Machine-learning estimates, not calculations

With ML-predicted r2SCAN, we obtain for Zr migration by the vacancy mechanism in SiC in P63mc (4H, on Si's site, paired with a vacancy of Si, charge -2) a migration barrier of 3.59 eV.

Calculations on B migration by the interstitial mechanism in Y2O3 in Ia-3 (bixbyite, charge +3) with ML-predicted r2SCAN yield a migration barrier of 2 eV.

With surrogate r2SCAN, we obtain for Mn migration by the interstitial mechanism in HfSiO4 in I41/amd (zircon-type, charge +2) a migration barrier of 0.41 eV.